Machine-learning estimates, not calculations

P63/mmc WSe2(0001) on F-43m BeS(111)B by ML-r2SCAN+rVV10 → separation work 0.5 J/m2